Surrogate-model predictions

| Compound | Symmetry | System | Method | Migration barrier [eV] |
|---|---|---|---|---|
| MgO | Fm-3m | K migration by the vacancy mechanism, rock-salt, on Mg's site, paired with a vacancy of Mg, charge -3 | ML-HSE06 | 2.4 |
| bulk 2H-WSe2 | P63/mmc, No. 194 | Ga diffusing interstitially, charge state +1 | surrogate r2SCAN | 1.39 |
| Sc2O3 | Ia-3 | Ge migration by the interstitial mechanism, bixbyite, charge +2 | ML-estimated r2SCAN | 1.65 |
| Ni | - | diffusion of the Fe_Ni-V_Ni complex | estimated r2SCAN | 1.22 |
| corundum Al2O3 | R-3c, No. 167 | diffusion of the W_Al-V_Al complex, charge state 0 | estimated r2SCAN | 2.98 |
| diamond-cubic C | Fd-3m, No. 227 | B diffusing interstitially, charge state 0 | estimated HSE06 | 1.51 |
| HfO2 | Pca21 | Fe migration by the interstitial mechanism, polar orthorhombic, charge +2 | ML-predicted HSE06 | 2.83 |
| zinc blende ZnS | F-43m, No. 216 | Ge diffusing interstitially, charge state +2 | surrogate r2SCAN | 0.84 |
| ZnTe | - | Ga diffusing interstitially, charge state +1 | ML-predicted r2SCAN | 0.98 |
| β-Si3N4 | P63/m, No. 176 | diffusion of the As_N-V_N complex, charge state -1 | ML-HSE06 | 4.98 |
| monoclinic ZrO2 | P21/c, No. 14 | As diffusing interstitially, charge state +1 | estimated r2SCAN | 2.77 |
| TiO2 | P42/mnm | Y migration by the vacancy mechanism, rutile, on Ti's site, paired with a vacancy of Ti, charge -5 | ML-estimated r2SCAN | 2.01 |
| SiC | P63mc | Zr migration by the interstitial mechanism, 4H, charge +2 | ML-predicted r2SCAN | 2.52 |
| Ga2O3 | C2/m | He migration by the interstitial mechanism, β-phase, charge +2 | estimated HSE06 | 0.76 |
| ordered zinc blende InGaAs2 | P-4m2, No. 115 | Re diffusing interstitially, charge state +1 | ML-predicted r2SCAN | 0.8 |
| YOF | R-3m | Au migration by the interstitial mechanism, rhombohedral, charge -1 | estimated r2SCAN | 1.54 |
| CdTe | F-43m | Ge migration by the interstitial mechanism, zinc-blende, charge +2 | estimated r2SCAN | 0.81 |
| wurtzite BeO | P63mc, No. 186 | Ga diffusing interstitially, charge state 0 | ML-predicted HSE06 | 1.06 |
| fluorite-type CaF2 | Fm-3m, No. 225 | Sb diffusing interstitially, charge state +1 | ML-r2SCAN | 1.17 |
| HfSiO4 | I41/amd | Mn migration by the interstitial mechanism, zircon-type, charge +3 | surrogate r2SCAN | 0.66 |
| LaAlO3 | R-3c | vanadium migration by the interstitial mechanism, rhombohedral, charge 0 | ML-predicted r2SCAN | 1.57 |
| Si | Fd-3m | Mn migration by the interstitial mechanism, diamond-cubic, charge -1 | estimated r2SCAN | 0.72 |
| hexagonal BN | P63/mmc, No. 194 | diffusion of the I_N-V_N complex, charge state +3 | ML-estimated r2SCAN | 5.34 |
| AlAs | - | diffusion of the I_As-V_As complex, charge state +3 | surrogate HSE06 | 2.67 |